Values estimated by a neural network for known or invented materials

With ML-r2SCAN, we obtain for Y2NiSe3Ga2 (space group P3m1) an ε_2 at 0.75 eV excluding the intraband (Drude) term of 11.7. Calculations on MnCu2Ga5 (space group P3) with ML-r2SCAN yield an ε_2 at 0.75 eV excluding the intraband (Drude) term of 69. Calculations on MoRhPt (space group Imm2) with ML-r2SCAN yield an ε_2 at 0.75 eV excluding the intraband (Drude) term of 48.0. With ML-r2SCAN, we obtain for ScV3Sn8 (space group P6/mmm) an ε_2 at 0.75 eV excluding the intraband (Drude) term of 46.9. Calculations on PtCu2Au (space group Pmmm) with ML-r2SCAN yield an ε_2 at 0.75 eV excluding the intraband (Drude) term of 24.7. Calculations on SrSbP (space group Cmcm) with ML-r2SCAN+rVV10 yield an ε_2 at 0.75 eV excluding the intraband (Drude) term of 23.9. Calculations on MgAg3Si2 (space group I4/mmm) with ML-r2SCAN yield an ε_2 at 0.75 eV excluding the intraband (Drude) term of 35.1. Calculations on Rh6In2Mg3B2 (space group P-62m) with ML-r2SCAN yield an ε_2 at 0.75 eV excluding the intraband (Drude) term of 41.5. Calculations on SrHf2ZrN4 (space group P-3) with ML-r2SCAN yield an ε_2 at 0.75 eV excluding the intraband (Drude) term of 18.4. With ML-r2SCAN, we obtain for Ho3Fe3Ga8 (space group Immm) an ε_2 at 0.75 eV excluding the intraband (Drude) term of 42.7. Calculations on Ca2NiPt3As4 (space group P-4m2) with ML-r2SCAN yield an ε_2 at 0.75 eV excluding the intraband (Drude) term of 43.6. Calculations on ScSn9Pd3 (space group C2/m) with ML-r2SCAN yield an ε_2 at 0.75 eV excluding the intraband (Drude) term of 78. With ML-r2SCAN, we obtain for MoMn6Al5 (space group Pmm2) an ε_2 at 0.75 eV excluding the intraband (Drude) term of 43.1. With ML-r2SCAN, we obtain for CrRhCo2 (space group P4/mmm) an ε_2 at 0.75 eV excluding the intraband (Drude) term of 37.3. Calculations on Ba4Au3Ge (space group P4/mmm) with ML-r2SCAN yield an ε_2 at 0.75 eV excluding the intraband (Drude) term of 28.5. With ML-r2SCAN, we obtain for In2NiFe (space group P4/mmm) an ε_2 at 0.75 eV excluding the intraband (Drude) term of 34.6. Calculations on ordered LaMg0.5Zn0.5Pd (space group Ibam) with ML-r2SCAN+rVV10 yield an ε_2 at 0.75 eV excluding the intraband (Drude) term of 49.4. Calculations on Ba2Au6In (space group P-3m1) with ML-r2SCAN yield an ε_2 at 0.75 eV excluding the intraband (Drude) term of 40.6. Calculations on Sc6Ge2AsSe3 (space group C2/m) with ML-r2SCAN yield an ε_2 at 0.75 eV excluding the intraband (Drude) term of 2.95. Calculations on Ba2Cu7As5 (space group Cmcm) with ML-r2SCAN yield an ε_2 at 0.75 eV excluding the intraband (Drude) term of 24.4. With ML-r2SCAN, we obtain for W2FeCo9 (space group P4/mmm) an ε_2 at 0.75 eV excluding the intraband (Drude) term of 49.7. With ML-r2SCAN, we obtain for Ba4IrCd (space group C2/c) an ε_2 at 0.75 eV excluding the intraband (Drude) term of 34.1. Calculations on Ti3MoV2 (space group P4/mmm) with ML-r2SCAN yield an ε_2 at 0.75 eV excluding the intraband (Drude) term of 58. With ML-r2SCAN, we obtain for Mn3Zr3TaN8 (space group R-3m) an ε_2 at 0.75 eV excluding the intraband (Drude) term of 10.8.